FeLaO6ScTi (#7), neutral vacant oxygen site (Vac_O), O-rich growth conditions / ML-DFT-r2SCAN / formation energy 5.88 eV
LiMg3P8Si3V (#119) / ML-DFT-HSE06 / estimated band gap 0.91 eV